Crystal	Symmetry	System	Functional	Remark	Result
Ge5O20Sn3Zr2	#35	(110) surface	ML-r2SCAN	-	surface energy 1.20 J/m²
TlSc2IO8	Cmmm	(101) surface	ML-r2SCAN	-	surface energy 0.93 J/m²
Ge3Nb	#221	(110) surface	ML-r2SCAN	-	work function 4.43 eV
Al3Ca2In5	#115	-	ML-r2SCAN	-	bulk modulus 49.9 GPa
K0.5Ag0.5Ta0.75Nb0.25O3/Ba0.5Sr0.5Zr0.25Sn0.75O3, (001) orientation, at the in-plane lattice constant of CaZrO3	-	-	an ML model of a dielectric-dependent hybrid + spin-orbit coupling	this method failed a lab check	hole barrier from the first layer into the second 0.82 eV
1L-BiOBr/Sn(100)	-	-	ML-r2SCAN+rVV10	-	unrelaxed work of separation 0.28 J/m²
MgPdRhY	#216	-	ML-r2SCAN	-	shear modulus 28.5 GPa
CoF6Pb2	#2	(1-10) surface, from the bulk band edges	ML-r2SCAN+rVV10	-	ionization potential 6.32 eV
Pr7NpN8	Fm-3m	neutral N vacancy, N-rich	ML-r2SCAN+rVV10	-	defect formation energy 2.76 eV
Sc3Se6Y	#6	-	ML-TASK	-	predicted band gap 1.36 eV
CuSnY	#62	-	ML-r2SCAN	-	plasma frequency 2.39 eV
face-centered cubic Ag	-	dilute solid solution of aluminum	ML-r2SCAN	-	heat of solution from its element -0.16 eV
glassy Al0.72P0.28O1.78	-	-	ML-r2SCAN+rVV10	a learned potential made the glass	density 2.85 g/cm³
Hg2InOs3Ta2Zr	#164	-	ML-r2SCAN	-	predicted band gap 0.00 eV
Ni2Zr	#63	(001) surface	ML-r2SCAN	-	adsorption energy of H by r2SCAN -0.89 eV
double-layer Ta3SI7	-	-	ML-r2SCAN+rVV10	this method failed a lab check	work of separation 0.262 J/m²